Rough figures, taken from calculations and perturbed at random.

The table lists the approximate r²SCAN+rVV10 with HSE06 band edges valence band discontinuity ΔE_v (positive if higher in the bottom layer) for BN on WTeSe (remark: this method failed a lab check: barrier for holes) as about 1.49 eV.
Approximate r²SCAN predicts the E_f^vac for diffusion of Nb-site Re via Nb vacancies in Nb (Im-3m, bcc) to be about 2.6 eV.
The approximate HSE value of the metastable (+1/0) charge transition level below the CBM for interstitial F next to interstitial F in wurtzite GaN (P63mc) (remark: the host may rearrange around F_i–F_i(+1); the host may rearrange around F_i–F_i(0)) is 1.42 eV.
Using approximate r²SCAN, we find that the (0/-1) charge transition level above the VBM for a Mg atom occupying a Si lattice site next to a Hf atom occupying a Si lattice site (Mg(Si)–Hf(Si)) in β-Si3N4 is -0.2 eV.
Evaluating the valence band discontinuity (barrier for holes from the semiconductor into the insulator) for the Mg0.8Ta0.2O1.3/4H-SiC interface (remark: a learned potential made the glass) with approximate r²SCAN with hybrid band edges gives about 2.8 eV.
This section concerns diffusion of Ga-site Sn via Ga vacancies in GaP (F-43m, zinc-blende, doubly negative), whose energy barrier for three-dimensional migration in approximate HSE is 2.2 eV.
For reference, the approximate HSE energy barrier for three-dimensional migration for C(i) migration in AlN (P63mc, wurtzite, doubly negative) (remark: In r2SCAN a form with the displaced host atom further from the guest, or the host further rearranged, lies up to 0.1 eV below the lowest compact form) is about 1.7 eV.
At the approximate HSE level, the migration energy in the (0 0 1) plane for As(i) migration in MoS2 (P63/mmc, bulk 2H, net charge 0, unpaired electrons: 1) (remark: r2SCAN's barrier changed by -0.16 eV from the smaller supercell to the larger, so it may not be converged in the cell's size; By r2SCAN's final energies the form with 3 unpaired electrons is 0.04 eV lower, but its own barrier failed a test) is 0.13 eV.
Approximate HSE predicts the binding energy (Fermi energy at mid-gap, positive means attraction) for As on Si's site next to B on Ge's site in zinc-blende SiGe (F-43m, an ordered alloy) to be about 0.1 eV.
If you need the binding energy (neutral pair from neutral constituents, positive means attraction) for Sb at a substitutional site next to B at a substitutional site (Sb(Si)–B(Si)) in diamond cubic Si, approximate HSE gives 1.80 eV.
